Surrogate-model predictions

P-4m2 InGaP2(100) [zincblende (110)] on Pbam Bi2Al4O9(100) was studied in surrogate r2SCAN+rVV10, where its ideal work of separation (W_sep) equals 0.79 J m-2.
Fm3̄m TiN(100) on F4̄3m LuNiSb(110) was studied in surrogate r2SCAN+rVV10 (remark: this method failed a lab check: work of separation), where its ideal work of separation (W_sep) equals 1.47 J m-2.
Ibam Na₃AgO₂(001) on P4/nmm WO₃(001) was studied in surrogate r2SCAN+rVV10, where its ideal work of separation (W_sep) equals 0.69 J m-2.
Within surrogate r2SCAN+rVV10, Im3̄m Ir₃Ge₇(100) on P4/mmm CuAu(001) is found to have an ideal work of separation (W_sep) of 3.03 J m-2.
Within surrogate r2SCAN+rVV10, Pm3̄m ZrRh₃(111) on P6/mmm SrAg₅(112̄1) is found to have an ideal work of separation (W_sep) of 2.64 J m-2.
Within surrogate r2SCAN+rVV10, Fm-3m Na2Se(111) on R-3c Cr2O3(01-12) is found to have an ideal work of separation (W_sep) of 0.68 J m-2.
Pm-3m YZn(100) on Pnma BaI2(100) was studied in surrogate r2SCAN+rVV10 (remark: this method failed a lab check: work of separation), where its ideal work of separation (W_sep) equals 0.66 J m-2.
Within surrogate r2SCAN+rVV10, R3̄m As(0001) on P6₃/mmc SrAgP(0001) (remark: this method failed a lab check: work of separation) is found to have an ideal work of separation (W_sep) of 0.72 J m-2.
Ibam Ti₆Ge₅(011) on R3̄m RbTbS₂(101̄4) was studied in surrogate r2SCAN+rVV10 (remark: this method failed a lab check: work of separation), where its ideal work of separation (W_sep) equals 1.31 J m-2.
Within surrogate r2SCAN+rVV10, Fddd BaAu₂P₄(001) on P4₂/mnm NiF₂(110) is found to have an ideal work of separation (W_sep) of 0.62 J m-2.
Within surrogate r2SCAN+rVV10, Cmcm NbB(001) on P6/mmm ThIr5(11-21) is found to have an ideal work of separation (W_sep) of 5.31 J m-2.
Within surrogate r2SCAN+rVV10, P6/mmm MgB2(0001) on P6/mmm LaZn5(0001) is found to have an ideal work of separation (W_sep) of 4.16 J m-2.
Within surrogate r2SCAN+rVV10, P4₂/mnm TaO₂(110) on Pm3̄m Ti₃InN(100) is found to have an ideal work of separation (W_sep) of 2.71 J m-2.
Within surrogate r2SCAN+rVV10, P6̄m2 WC(112̄0) on Pm3̄m ZrIr₃(111) is found to have an ideal work of separation (W_sep) of 5.73 J m-2.
Within surrogate r2SCAN+rVV10, Fd3̄m SrPd₂(110) on Pm3̄m Cu₃Au(100) is found to have an ideal work of separation (W_sep) of 2.74 J m-2.
Within surrogate r2SCAN+rVV10, I4/mcm Ta2Si(112) on Fm-3m Al(111) is found to have an ideal work of separation (W_sep) of 3.32 J m-2.